Estimated by a model fitted to DFT

Task: estimate the ML-estimated r2SCAN+rVV10 result for HfN(100) (Fm-3m) on top of ZrB2(0001) (P6/mmm).
Answer: work of separation 3.8 J/m²

Task: estimate the ML-estimated r2SCAN+rVV10 result for the Ru(0001)/Mo-ended cubic perovskite-type SrMoO3(001) interface (remark: this method has passed no lab check, and failed one on pairs that react).
Answer: work of separation 3 J/m²